Machine-learning estimates, not calculations

| formula | method | interface separation energy [J m⁻²] |
|---|---|---|
| tetragonal yttrium disilicide (001)/cubic HfW₂(110) interface | ML-predicted r²SCAN+rVV10 | 4.32 |
| hexagonal titanium diboride (0001)/cubic Sc₃InN(111) interface | ML-predicted r²SCAN+rVV10 | 5.46 |
| rhombohedral Ti₈C₅(0001)/monoclinic tantalum triselenide (101̄) interface | ML-predicted r²SCAN+rVV10 | 2.74 |
| tetragonal silver aluminum sulfide (101)/orthorhombic rhodium(III) sulfide (001) interface | ML-predicted r²SCAN+rVV10 | 0.88 |